| formula | space group | theory | remark | result |
|---|---|---|---|---|
| C$_{9}$H$_{12}$ClN$_{3}$O$_{3}$Zn | P$\bar{1}$, #2 | ML-r2SCAN+rVV10 | - | hole mass 9 m_e |
| LaTi2CN2 | P-3m1 | ML-DFT-r2SCAN | - | bulk modulus 213 GPa |
| Pd$_{3}$MgP$_{2}$ | C2/m, #12 | ML-DFT-r2SCAN | - | shear modulus 33 GPa |
| Si (111) with a PdCu overlayer, with segregated Zr | - | ML-r2SCAN with HSE06 band edges | this method failed a lab check | electron barrier 0.5 eV |